Surrogate-model predictions

With ML-predicted HSE06, we obtain for the nearest-neighbour pair of In on the Al sublattice and one Fe atom in an interstitial position in α-Al2O3 (remark: shallow levels aren't counted) a ε(0/-1) − E_V of 7.45 eV.

Calculations on a nearest-neighbor pair of Ti on the Al site and a Te atom occupying a N site in wurtzite AlN with surrogate HSE06 (remark: shallow levels aren't counted) yield a (0/-1) level measured from the valence band maximum of 5.51 eV.

Calculations on Na on the Si site next to an extra, interstitial Fe atom in diamond cubic Si (space group Fd-3m) with surrogate HSE06 (remark: shallow levels aren't counted) yield a +1/0 thermodynamic level (from VBM) of 0.38 eV.

Calculations on I_int in charge state +1 in La2O3 (hexagonal) with estimated r2SCAN yield an activation energy for migration of 1.02 eV.

With ML-estimated HSE06, we obtain for Lu on the Hf sublattice immediately neighbouring Ni at an interstitial site in monoclinic HfO2 (space group P21/c) a reaction energy gain for Lu_Hf(-1) + Ni_i(-1) → Lu_Hf–Ni_i(-2) of 0.04 eV.

With ML-r2SCAN, we obtain for the +2 state of diffusing Si interstitials in In2O3 (bixbyite) a migration energy of 1.6 eV.

Calculations on Cl replacing a Ge atom next to substitutional N on the Ge sublattice in germanium with ML-predicted HSE06 (remark: shallow levels aren't counted) yield a transition level above valence band (+2/+1) of 0.44 eV.

Calculations on a nearest-neighbor pair of a La_Sc substitution and a Ga atom occupying a Sc site in cubic Sc2O3 (space group Ia-3) with ML-HSE06 yield a binding energy of the neutral pair of 0.35 eV.

Calculations on P substituting for O directly beside Si at a site normally held by Zr in monoclinic ZrO2 with ML-HSE06 (remark: shallow levels aren't counted) yield a transition level above valence band (+5/+3) of 2.18 eV.

Calculations on the O interstitial with Zn occupying one Si site as its nearest neighbour in β-Si3N4 with surrogate HSE06 (remark: shallow levels aren't counted) yield a charge transition level (0/-1) below the conduction band minimum of 4.96 eV.

Calculations on F substituting for O as a nearest neighbour of a single P atom replacing Sn in α-SnO with ML-estimated HSE06 yield a fixed-charge binding energy for F_O(+1) + P_Sn(-1) → F_O–P_Sn(0) of 0.55 eV.

With ML-HSE06, we obtain for the Na_i defect directly beside B occupying one N site in bulk hexagonal BN an equilibrium binding energy at the valence band's top of -0.27 eV.

With ML-HSE06, we obtain for Be on Ge's site next to Ga on Ge's site in quartz-type GeO2 a binding energy evaluated at the conduction band's bottom of -1.51 eV.

Calculations on diffusing Ta interstitials, q = -1 in SiC (space group P63mc) (4H) with ML-HSE06 yield a migration barrier of 2.23 eV.

Calculations on the nearest-neighbour configuration of Sc at a site normally held by Mo and Ta at a site normally held by Mo in bulk 2H-MoS2 with ML-estimated HSE06 (remark: shallow levels aren't counted) yield a -2/-3 charge-state transition energy above the VBM of 1.03 eV.

Calculations on the H_i-N_i complex in monoclinic Ga2O3 with ML-HSE06 yield a reaction energy gain for H_i(+1) + N_i(+2) → H_i–N_i(+3) of -0.53 eV.